Estimates for ideal, clean interfaces

At the ML-r2SCAN+rVV10 level, Ga2Se3(010) (Cc) grown on AgCuS(010) (Cmcm) shows an ideal work of separation of 0.56 J/m^2. According to ML-r2SCAN+rVV10, HfSiS(001) (P4/nmm) grown on Ti5Si4(001) (P4_12_12) has an ideal work of separation of 1.36 J/m^2. At the ML-r2SCAN+rVV10 level, CuAu(101) on Zr-ended Zr2SnC(0001) (211 MAX structure) (remark: this method has passed no lab check, and failed one on pairs that react) shows an ideal work of separation of 3.75 J/m^2. At the ML-r2SCAN+rVV10 level, TaB2(10-11) (P6/mmm) grown on MgBe2N2(0001) (P-3m1) (remark: this method failed a lab check: work of separation) shows an ideal work of separation of 0.73 J/m^2. According to ML-r2SCAN+rVV10, TiN(100) (Fm-3m) grown on CuRhO2(11-20) (R-3m) (remark: this method failed a lab check: work of separation) has an ideal work of separation of 2.24 J/m^2. According to ML-r2SCAN+rVV10, Cr2AlC(10-10) (P6_3/mmc) grown on ZnCN2(110) (I-42d) (remark: this method failed a lab check: work of separation) has an ideal work of separation of 0.99 J/m^2. According to ML-r2SCAN+rVV10, Ta2GaC(0001) (P6_3/mmc) grown on YSi(111) (Cmcm) has an ideal work of separation of 3.4 J/m^2. At the ML-r2SCAN+rVV10 level, P4/mmm TiAl(110) on Pnma LaInO3(100) (remark: this method failed a lab check: work of separation) shows an ideal work of separation of 2.31 J/m^2. According to ML-r2SCAN+rVV10, VRh3(100) (Pm-3m) grown on SrAl4O7(110) (C2/c) (remark: this method failed a lab check: work of separation) has an ideal work of separation of 2.13 J/m^2. At the ML-r2SCAN+rVV10 level, Rh(001) on YF3(111) (β-YF3 structure) (remark: this method failed a lab check: a work of adhesion's change between two substrates) shows an ideal work of separation of 0.74 J/m^2. At the ML-r2SCAN+rVV10 level, a CuAu(101)/Mg-ended MgB2(0001) stack (remark: this method has passed no lab check, and failed one on pairs that react) shows an ideal work of separation of 2.77 J/m^2. According to ML-r2SCAN+rVV10, YCu5(0001) (P6/mmm) grown on InAs(110) (F-43m) (remark: this method failed a lab check: work of separation) has an ideal work of separation of 1.78 J/m^2.